ZrSe3(001) [P2_1/m]/YCuO2(11-20) [P6_3/mmc] interface / ML-r²SCAN+rVV10 with HSE06 band edges / valence offset (film less substrate) -0.1 eV
Al2GaSb3 (Cc, no. 9) / ML-DFT-r2SCAN / electronic permittivity by r2SCAN 11
Y3Ni4Be4N3 (I4/mmm), neutral N vacancy, N-rich / ML-DFT-r2SCAN / formation energy 3.3 eV
AgScSn (P-62m, no. 189) / ML-DFT-r2SCAN / bulk modulus 87 GPa
CaCdF4 (I4_1/amd, no. 141) / ML-DFT-r2SCAN / static dielectric constant 8
Cu3LiO8P4Y8 (P-3m1, no. 164) / ML-DFT-r2SCAN / mean electron effective mass 0.7 m_e
B3Co10Ge3 (I4mm, no. 107) / ML-DFT-r2SCAN (remark: without LO-TO splitting) / highest zone-center phonon frequency 636 cm-1
Al12C6Ir8La4RhRu3 (P1, no. 1) / ML-DFT-PBEsol / phonon-limited resistivity at 300 K 64 μΩ cm
Ga4LaMn2 (I4/mmm, no. 139) / ML-DFT-r2SCAN / plasma frequency 3.1 eV
LiYSeS (R3m), (10-11) surface, from the bulk band edges / ML-DFT-HSE06 / ionization energy 5.9 eV
fcc copper, single tin impurity atom / ML-DFT-r2SCAN / heat of solution from its element 0.5 eV
CP2S3Se4Sn4 (R-3m, no. 166) / ML-r²SCAN+D4 / shear modulus 13 GPa
Os6TaNi (I4/mmm) / ML-DFT-r2SCAN / plasma frequency 4.8 eV
amorphous Si19Sb15Ge14Se52 / ML-r²SCAN+rVV10 (remark: a learned potential made the glass) / density 4.2 g/cm³
AlAs0.125P0.375Sb0.5/Si on a (001) InP substrate / ML-HSE06+SOC (remark: this method failed a lab check) / hole barrier from the first layer into the second -0.2 eV
Cr3IrS6 (R-3, no. 148) / ML-DFT-HSE06 / electronic permittivity 13